These calculated values have been blurred a little, so none is exact.

Modelling the antimony–vacancy complex (SbSi–VSi) in Si (remark: at or just beyond a band edge in HSE06) with approximate hybrid DFT (HSE06), one finds that the charge-state transition level (2+/+) under the CBM is 1.02 eV.
Method: approximate hybrid DFT (HSE06); property: charge-state transition level (0/-) under the CBM; structure: the magnesium–sodium complex (MgZn–NaZn) in OZn (remark: a level of Mg_Zn–Na_Zn(0) may be missing); value: about 2.13 eV.
The approximate hybrid DFT (HSE06) value of the charge-state transition level (2+/+) under the CBM for the niobium–strontium complex (NbHf–SrHf) in monoclinic HfO2 (remark: the host may rearrange around Nb_Hf–Sr_Hf(+2); a lower state of Nb_Hf–Sr_Hf(+2) may be missing; the host may rearrange around Nb_Hf–Sr_Hf(+1)) is 5.71 eV.
Next is the oxygen–oxygen complex (O(i)–O(i)) in zinc-blende GeSi (F-43m, ordered alloy structure) (remark: O_i–O_i(+2) can rearrange into a lower defect; the host may rearrange around O_i–O_i(+2); at or just beyond a band edge in HSE06), where approximate hybrid DFT (HSE06) puts the charge-state transition level (2+/0) under the CBM at 1.20 eV.
Modelling C on Si's site next to Ti on Si's site in 4H-SiC (P63mc) with approximate hybrid DFT (HSE06), one finds that the charge-state transition level (0/-) under the CBM is 0.4 eV.
Next is the nitrogen–fluorine complex (N(O)–F(i)) in monoclinic HfO2 (P2_1/c) (remark: N_O–F_i(0) can rearrange into a lower defect; N_O–F_i can rearrange into a lower defect), where approximate hybrid DFT (HSE06) puts the charge-state transition level (0/2-) under the CBM at about 3.3 eV.
Approximate hybrid DFT (HSE06) | the vacancy–hydrogen complex (V(Si)–H(i)) in 4H-CSi (remark: v_Si–H_i(+1) can rearrange into a lower defect; v_Si–H_i can rearrange into a lower defect; at or just beyond a band edge in HSE06) | charge-state transition level (+/0) under the CBM | about 3.33 eV
For titanium replacing hafnium (TiHf) in monoclinic HfO2, the charge-state transition level (-/2-) under the CBM expected from approximate hybrid DFT (HSE06) is about 0.69 eV.
The approximate hybrid DFT (HSE06) result for the charge-state transition level (0/2-) under the CBM of the vacancy–hydrogen complex (V(Al)–H(i)) in rhombohedral perovskite AlLaO3 (remark: the host may rearrange around v_Al–H_i(0)) is about 4.44 eV.
